Machine-learning estimates, not calculations

crystal; symmetry; system; functional; migration barrier [eV]
4H-CSi; P63mc; migration of the As_{Si}–V_{Si} pair, 1- charge state; ML-estimated HSE; 4.24